Properties predicted by machine learning for possibly hypothetical materials.

[ML-PBEsol] Zr2Ta2ZnGe2C3 (P4/nmm, tetragonal): shear modulus = 104 GPa
[ML-HSE06 + SOC] In0.625Al0.375As0.875Sb0.125/InxGa1−xAs (x = 0.5) interface, coherently strained to (001)-oriented InP (remark: this method failed a lab check): electron barrier from the first layer into the second = -0.32 eV